Within ML-r2SCAN meta-GGA, the (010) facet of Cd15PtS15 (space group Pc, monoclinic) is found to have a valence band maximum below the vacuum level of 5.4 eV.
The (001) facet of KLa2VO6 (space group C2/m, monoclinic) was studied in ML-r2SCAN meta-GGA, where its valence band maximum below the vacuum level equals 4.4 eV.
The (231) surface of NaAmMo2O8 (space group I-4) was studied in ML-r2SCAN meta-GGA, where its valence band maximum below the vacuum level equals 5.9 eV.
Within ML-r2SCAN meta-GGA, the (11-1) facet of Zn3Ti2GeN6 (space group Cm, monoclinic) is found to have a valence band maximum below the vacuum level of 5.1 eV.
Within ML-r2SCAN meta-GGA, the (103) facet of Na2BeO2 (space group I-42d, tetragonal) is found to have a valence band maximum below the vacuum level of 3.2 eV.
The (10-14) facet of AgBeGaO3 (space group R3c, rhombohedral) was studied in ML-r2SCAN meta-GGA, where its valence band maximum below the vacuum level equals 5.7 eV.
Within ML-r2SCAN meta-GGA, the (100) surface of GeSiO4 (space group I-4) is found to have a valence band maximum below the vacuum level of 8.6 eV.
The (110) facet of GaN (space group F-43m, cubic) was studied in ML-r2SCAN+rVV10, where its valence band maximum below the vacuum level equals 6.0 eV.
The (10-11) facet of RbVO3 (space group R-3, rhombohedral) was studied in ML-r2SCAN meta-GGA, where its valence band maximum below the vacuum level equals 5.3 eV.
The (01-12) facet of SrAgTiTaO6 (space group R3, rhombohedral) was studied in ML-r2SCAN meta-GGA, where its valence band maximum below the vacuum level equals 5.8 eV.
The (10-1) facet of Mg2Sc2ReTcN8 (space group P-1, triclinic) was studied in ML-r2SCAN meta-GGA, where its valence band maximum below the vacuum level equals 4.9 eV.
The (001) facet of Mn5TeCl9 (space group P2_12_12, orthorhombic) was studied in ML-r2SCAN meta-GGA, where its valence band maximum below the vacuum level equals 5.9 eV.
The (010) facet of CdGaAlAs2S (space group Imm2, orthorhombic) was studied in ML-r2SCAN meta-GGA, where its valence band maximum below the vacuum level equals 5.3 eV.
The (100) facet of AgBi2TaSe2O10 (space group P-1, triclinic) was studied in ML-r2SCAN meta-GGA, where its valence band maximum below the vacuum level equals 5.5 eV.
The (-121) facet of CuB4Au3S8 (space group P1, triclinic) was studied in ML-r2SCAN+rVV10, where its valence band maximum below the vacuum level equals 5.6 eV.
The (0001) facet of CsNaHgF6 (space group P312, trigonal) was studied in ML-r2SCAN+rVV10, where its valence band maximum below the vacuum level equals 7.4 eV.
The (201) surface of Sr2Mg(LaO3)2 (space group C2/m) was studied in ML-r2SCAN meta-GGA, where its valence band maximum below the vacuum level equals 4.4 eV.
Within ML-r2SCAN meta-GGA, the (112) facet of C5H8N2 (space group P2_1/c, monoclinic) is found to have a valence band maximum below the vacuum level of 5.4 eV.
The (110) facet of Mg2As2O7 (space group C2/m, monoclinic) was studied in ML-r2SCAN meta-GGA, where its valence band maximum below the vacuum level equals 8.0 eV.
Within ML-r2SCAN meta-GGA, the (100) facet of Mg2P2O7 (space group Pnma, orthorhombic) is found to have a valence band maximum below the vacuum level of 7.5 eV.
Within ML-r2SCAN+rVV10, the (102) facet of Rb2CaV2O7 (space group P-42_1m, tetragonal) is found to have a valence band maximum below the vacuum level of 5.8 eV.
Within ML-r2SCAN meta-GGA, the (110) surface of Ba8B12O24TeSe (space group P-43m) is found to have a valence band maximum below the vacuum level of 4.2 eV.
Within ML-r2SCAN+rVV10, the (100) facet of CaBeSi2As4 (space group I-4, tetragonal) is found to have a valence band maximum below the vacuum level of 4.8 eV.
The (11-20) facet of NaSr3SbO6 (space group R-3c, rhombohedral) was studied in ML-r2SCAN meta-GGA, where its valence band maximum below the vacuum level equals 3.9 eV.